Surrogate-model predictions

- β-gallium oxide, Nb incorporated on the Ga sublattice adjacent to interstitial vanadium: estimated HSE06 E_b (Nb(Ga)²⁺ + vanadium(i)³⁺ → (Nb(Ga)-vanadium(i))⁵⁺, isolated defects minus complex) -1.7 eV
- crystalline InGaZnO4, with Ga and Zn ordered in rows, Ga on the O sublattice next to the Nb-on-Zn substitution: ML-predicted HSE06 (remark: shallow levels aren't counted) location of ε(+2/+1) above the valence band edge 2.57 eV
- cubic Sc2O3 (space group Ia-3), extra, interstitial carbon atom beside sulfur substituting for oxygen: ML-predicted HSE06 complex binding energy for total charge +6 -1.21 eV
- bulk hexagonal BN, nearest-neighbor pair of an extra, interstitial iron atom and a phosphorus atom occupying a boron site: ML-HSE06 (remark: shallow levels aren't counted) 0/-1 ionization level above the VBM 4.42 eV
- Cu (space group Fm-3m), Bi_Cu bound to a nearest-neighbour Cu vacancy, fcc: ML-predicted r2SCAN migration energy 0.94 eV
- hexagonal La2O3 (space group P-3m1), oxygen atom at an interstitial site beside lutetium at a lanthanum site: estimated HSE06 (remark: shallow levels aren't counted) location of ε(0/-2) above the valence band edge 2.16 eV
- wurtzite AlN, nearest-neighbor pair of a H interstitial and Na on the Al site: ML-predicted HSE06 (remark: shallow levels aren't counted) transition level for 0/-1 relative to the VBM 1.16 eV
- alpha-Al2O3, nearest-neighbor pair of Mo in place of one Al atom and Lu replacing an Al atom: estimated HSE06 binding energy (positive if they attract) (between neutral defects) 0.2 eV
- bixbyite In2O3, 1NN complex of Fe substituting for In with Nb on the In sublattice: ML-estimated HSE06 binding energy (positive if they attract) (Fe_In(-1) + Nb_In(+2) → Fe_In–Nb_In(+1)) 1.01 eV
- β-Si3N4 (space group P63/m), first-neighbour pair formed by the Si-on-N substitution and the Na_Si substitutional defect: ML-predicted HSE06 fixed-charge binding energy for Na_Si(0) + Si_N(+1) → Na_Si–Si_N(+1) 6.06 eV
- diamond cubic Si (space group Fd-3m), As on Si's site next to interstitial Cr: surrogate HSE06 (remark: shallow levels aren't counted) +2/+1 transition level relative to the CBM (downward) 0.53 eV
- zinc-blende GaAs (space group F-43m), Ga_As-Sb_Ga pair: ML-HSE06 binding energy (positive if they attract) (between neutral defects) 3.39 eV
- alpha-quartz SiO2 (space group P3221), complex of the Fe_Si substitutional defect and the Mg_Si substitutional defect at nearest-neighbour separation: estimated HSE06 pair binding energy (Fe_Si(-1) + Mg_Si(-2) → Fe_Si–Mg_Si(-3)) -1.89 eV
- zinc-blende SiGe, vacant silicon site next to a chromium atom at an interstitial site, an ordered alloy: ML-predicted HSE06 complex binding energy with E_F at the conduction band's bottom 2.2 eV
- 4H-SiC, O_Si-Ti_Si complex: estimated HSE06 (remark: shallow levels aren't counted) depth of the -1/-2 level below the CBM 0.28 eV
- monoclinic ZrO2, Ca at a Zr site next to Hf in place of one Zr atom: ML-HSE06 binding energy (positive if they attract) (Ca_Zr(0) + Hf_Zr(0) → Ca_Zr–Hf_Zr(0)) 0.02 eV